Surrogate-model predictions

P4/nmm BiOF(001) on P63mc BeO(10-10) by ML-r²SCAN+rVV10 → work of separation 0.86 J/m²